Learned estimates of DFT results for possibly hypothetical materials (not simulated directly)

1. ScH2 on GaAs(001): ML-r2SCAN with HSE06 band edges (remark: this method failed a lab check) electron barrier 0.41 eV